These calculated values have been blurred a little, so none is exact.

In the approximate r²SCAN+rVV10 with HSE06 band edges description of a hexagonal Re(0001) contact to rhombohedral Bi₂Se₃(0001) (remark: this method failed a lab check: a barrier's change between two metals on one substrate), the hole barrier is about 1.21 eV.
Here the top of the highest hop in which the guest moves for diffusion of the Zn_{Ga}-v_{Ga} complex in β-gallium(III) oxide (q = -4) (remark: The guest and the vacancy have formal charges of one sign, so they may repel, and be kept together only by the definition) is given by approximate HSE06 as 0.60 eV.
Going by approximate r2SCAN, the binding energy (positive if they attract) (Mn_Ga(-1) + O_N(+1) → Mn_Ga–O_N(0)) for Mn at the Ga position adjacent to O at the N position in GaN (gallium nitride) should be 0.94 eV.
For the upper bound on the migration barrier (within the (-1 0 2) plane) for K interstitial migration in monoclinic hafnia (q = +1), the approximate r2SCAN value is about 2.25 eV.
If approximate HSE06 is used for a substitutional B impurity adjacent to a Li interstitial in Si (silicon), the resulting binding energy (positive if they attract) (between neutral defects) is 1.54 eV.
Estimated metastable transition level above valence band (0/-1) for C at the Al position adjacent to Hf at the Al position in α-aluminum oxide (R3̄c) (remark: C_Al–Hf_Al(0) has rearranged away from the named sites) (approximate HSE06): 6.20 eV.
For the segregation energy (from the interior of Si0.25Ge0.75) for P in place of Ge or Si at the interface of Ge on Si0.25Ge0.75(001) (1.59×10¹⁴ per cm²) (remark: the alloy is an ordered stand-in), the approximate HSE06 value is about -0.06 eV.
For reference, the approximate r²SCAN+rVV10 with HSE06 band edges conduction offset (film less substrate) for a cubic PbTiO₃(100)/rock-salt MgO(100) heterostructure is about -3.28 eV.
Next is silver containing dissolved barium at 750 kelvin, where approximate r2SCAN puts the free energy of segregation to grain boundaries at about -1.3 eV.
If approximate r²SCAN+rVV10 with HSE06 band edges is used for PdSe2 on MoSe2 (remark: this method failed a lab check: barrier for holes), the resulting hole barrier from the lower sheet into the upper is about 0.39 eV.
As for C on O's site next to a vacancy of O in HfZrO4 (Pc, an ordered alloy), the binding energy (positive if they attract) (C_O(-2) + v_O(-2) → C_O–v_O(-4)) with approximate HSE06 comes out at 0.45 eV.
